Estimated by a model fitted to DFT

Formula, Symmetry, System, Functional, Result
wurtzite GaN, -, Sr substituting for Ga adjacent to Ni at an interstitial site, ML-predicted HSE06, binding energy with the Fermi level at the valence band's top 0.59 eV
diamond cubic Si, -, P_Si-Ni_i pair, ML-estimated HSE06, charge-conserving binding energy for P_Si(+1) + Ni_i(0) → P_Si–Ni_i(+1) -0.08 eV
bixbyite In2O3, -, vacant In site paired with substitutional Na on the In site at nearest-neighbour distance, ML-HSE06, binding energy (positive if they attract) (Fermi level at mid-gap) 1.21 eV
2H-WS2, P63/mmc, Ta atom occupying a W site paired with a F interstitial, ML-predicted HSE06, binding energy (positive if they attract) (Fermi level at mid-gap) -0.35 eV
4H-SiC, P63mc, "nearest-neighbor pair of an extra, interstitial Co atom and Cl in place of one C atom", ML-HSE06, binding energy (positive if they attract) (between neutral defects) 1.37 eV
β-Ga2O3, -, interstitial Fe with the Fe_Ga substitutional defect as its nearest neighbour, surrogate HSE06, binding energy at E_F = the host's own trapped hole's level -0.26 eV
"Hf0.5Zr0.5O2 in hafnia's polar orthorhombic form, with Hf and Zr in alternate (001) planes", -, nearest-neighbor pair of lithium on the hafnium site and indium on the hafnium site, estimated HSE06, defect-pair binding energy for In_Hf(0) + Li_Hf(0) → In_Hf–Li_Hf(0) 1.06 eV
ceria (CeO2), Fm-3m, one Ag atom in place of a host Ce atom with the Zr-on-Ce substitution as its nearest neighbour, surrogate HSE06, binding energy (attraction positive) for Ag_Ce(-3) + Zr_Ce(0) → Ag_Ce–Zr_Ce(-3) 0.33 eV
ZnTe, F-43m, Si_Te substitutional defect paired with the Hf-on-Zn substitution at nearest-neighbour distance, ML-HSE06, energy gain upon Hf_Zn(+2) + Si_Te(0) → Hf_Zn–Si_Te(+2) 0.48 eV
alpha-Al2O3, R-3c, Ta occupying one Al site in the first coordination shell of N at a site normally held by O, surrogate HSE06, fixed-charge binding energy (q = +1) 1.96 eV
ZB InP, -, single P vacancy paired with substitutional La on the In site at nearest-neighbour distance, ML-estimated HSE06, complex binding energy with E_F at the conduction band's bottom 0.51 eV
monoclinic ZrO2, -, C_O-N_i complex, ML-estimated HSE06, "binding energy, neutral complex from neutral partners 3.23 eV"
zinc-blende ZnS, F-43m, K at an interstitial site next to one Al atom in place of a host Zn atom, ML-estimated HSE06, binding energy (positive if they attract) (between neutral defects) 1.03 eV
sinoite (Si2N2O), -, one Hf atom in place of a host Si atom paired with the H interstitial at nearest-neighbour distance, ML-predicted HSE06, binding energy at E_F = mid-gap 0.48 eV
hexagonal La2O3, -, substitutional S on the O sublattice next to an O_i interstitial, ML-predicted HSE06, complex binding energy with E_F at mid-gap 0.63 eV
baddeleyite-type HfO2, -, complex of interstitial Co and Lu at a site normally held by Hf at nearest-neighbour separation, ML-HSE06, energy released by the reaction Lu_Hf(-1) + Co_i(+2) → Lu_Hf–Co_i(+1) 0.66 eV